trigonal ScTi3Sn2N2 (P3m1, trigonal) by ML-r2SCAN => Poisson ratio 0.253
hexagonal Nb2Zn4Ga2Au13 (P63mc, hexagonal) by ML-r2SCAN => Poisson ratio 0.398